Estimates for ideal, clean interfaces

NiAl(110)/GeO2(101) (rutile structure) stack
functional: estimated r2SCAN+rVV10
remark: this method failed a lab check: a work of adhesion's change between two substrates
ideal work of separation: 2.22 J m⁻²

Sc5Si3(10-10) (P6_3/mcm)/Au(111) (Fm-3m) stack
functional: estimated r2SCAN+rVV10
ideal work of separation: 3.48 J m⁻²

W2C(101) (Pbcn)/Ti2N(111) (P4_2/mnm) stack
functional: estimated r2SCAN+rVV10
ideal work of separation: 4.37 J m⁻²

FePt(100) (P4/mmm)/Sr2PdO3(001) (Immm) stack
functional: estimated r2SCAN+rVV10
remark: this method failed a lab check: work of separation
ideal work of separation: 1.19 J m⁻²